# Learned estimates of DFT results for possibly hypothetical materials (not first-principles results)

CaMg15Si8 (R3m) was studied in ML-r²SCAN, where its bulk modulus K equals 55 GPa.
trigonal PbIr4Cr4Th2C3 (#156) was studied in ML-r²SCAN, where its bulk modulus K equals 172 GPa.
tetragonal Pt6NbSc (#129) was studied in ML-r²SCAN, where its bulk modulus K equals 244 GPa.
Within ML-r²SCAN+rVV10, trigonal PbCdLaKCsCl9 (#163) is found to have a bulk modulus K of 16.8 GPa.